Approximate values from a learned model for materials that may not exist (not simulated directly)

Calculations on rhombohedral Bi6PdS12 (11-20) (R-3) with ML-r2SCAN yield an estimated gap at face of 0.36 eV.